Estimates, from a fitted model

# ML-estimated bulk modulus [GPa]; ML-estimated enthalpy of formation from the elements [eV/atom]; ML-estimated highest phonon frequency [THz]; ML-estimated Debye characteristic temperature [kelvin]
CaMg(GeO3)2, 110 -2.6 26.3 519
Tb2Sb (C2/m, No. 12), 67 -1.0 4.91 233
Cs0.03Rb2.97SiF7, 30 -3.3 21.0 252
CaCr2As2, 66 -0.60 8.34 274
Zn1.92Ti0.728Ge0.312O4, 160 -2.3 23.6 485
Ru3Rh0.14P0.86, 270 -0.27 12.2 354
K0.5Na1.5MgC2O6, 62 -2.1 44.2 502
Sr2CoO3, 100 -2.5 17.8 398